Estimated by a model fitted to DFT

silicon, extra Ni atom between lattice sites immediately neighbouring the Pd-on-Si substitution by estimated HSE06 -> energy released by the reaction Pd_Si(+1) + Ni_i(0) → Pd_Si–Ni_i(+1) 0.41 eV
monoclinic ZrO2, O interstitial and a single N atom replacing O on neighbouring sites by surrogate HSE06 -> energy gain upon N_O(+4) + O_i(+1) → N_O–O_i(+5) 1.87 eV
beta-Si3N4 (P63/m), Ti at a Si site beside substitutional S on the N sublattice by ML-HSE06 -> binding energy in the neutral charge state 2.29 eV
bixbyite In2O3 (Ia-3), C in place of one O atom next to a Cr interstitial by ML-predicted HSE06 -> stabilization energy of the pair in C_O(+2) + Cr_i(0) → C_O–Cr_i(+2) 1.3 eV
3C-SiC (F-43m), P_Si substitution beside Mg replacing a C atom by estimated HSE06 -> binding energy (positive if they attract) (Mg_C(0) + P_Si(+1) → Mg_C–P_Si(+1)) 1.32 eV
2H-MoS2 (P63/mmc), interstitial Na paired with a single W atom replacing Mo at nearest-neighbour distance by ML-predicted HSE06 -> binding energy in the neutral charge state -0.1 eV
α-quartz SiO2 (P3221), substitutional Sn on the Si sublattice beside substitutional Sn on the Si sublattice by surrogate HSE06 -> binding energy associated with Sn_Si(-1) + Sn_Si(0) → Sn_Si–Sn_Si(-1) 0.13 eV
rhombohedral perovskite LaAlO3, lanthanum atom occupying an oxygen site paired with a carbon atom at an interstitial site by estimated HSE06 -> binding energy of the pair in charge state -1 1.81 eV
HfZrO4 (Pc), Al_Hf substitution paired with a Mn interstitial, an ordered alloy by surrogate HSE06 -> charge-neutral pair binding energy 3.59 eV
w-AlN, complex of La at a site normally held by Al and substitutional Ca on the Al site at nearest-neighbour separation by estimated HSE06 -> energy released by the reaction Ca_Al(+1) + La_Al(+1) → Ca_Al–La_Al(+2) 0.04 eV
germanium, Al in place of one Ge atom paired with interstitial Ni by ML-predicted HSE06 -> E_B (neutral) 0.46 eV
InGaZnO4 (P2/m), S_O-Sc_In complex, an ordered alloy by ML-predicted HSE06 -> energy released by the reaction S_O(0) + Sc_In(0) → S_O–Sc_In(0) -0.08 eV
zinc-blende BN, nearest-neighbour configuration of a single C atom replacing N and an extra Cr atom between lattice sites by ML-predicted HSE06 -> complex binding energy for total charge -1 0.59 eV
monoclinic HfO2, Ca_Hf substitutional defect directly beside one Re atom in place of a host Hf atom by ML-predicted HSE06 -> complex binding energy for total charge -1 0.65 eV
bulk 2H-WSe2, Si at a site normally held by W and a single Cu interstitial on neighbouring sites by ML-estimated HSE06 -> energy gain upon Si_W(-2) + Cu_i(+1) → Si_W–Cu_i(-1) 1.14 eV
In0.5Ga0.5As, with In and Ga in alternate (001) planes (the real alloy is mostly random), missing In atom beside Ta substituting for In by ML-predicted HSE06 -> binding energy when E_F lies at the valence band's top 0.73 eV